## amorphous Zn0.9Al0.1O1.05 on monolayer WS2
ML-r²SCAN with hybrid band edges results
remark: a learned potential made the glass; this method failed a lab check
ΔEc (Zn₀.₉Al₀.₁O₁.₀₅ relative to WS₂): 0.33 eV

## InGaP₂ channel with an a-Mg₂Nb₂O₇ dielectric
ML-r²SCAN with hybrid band edges results
remark: a learned potential made the glass; this method failed a lab check
ΔEc (Mg₂Nb₂O₇ relative to InGaP₂): 1.14 eV